Machine-learning estimates, not calculations

compound; theory; work of separation (WoS) [J m-2]
YOF (0001) with a CaPtO3 (001) overlayer; ML-r2SCAN+rVV10; 0.7
CuAu3 (100) with a ZrRu (111) overlayer; ML-r2SCAN+rVV10; 3.7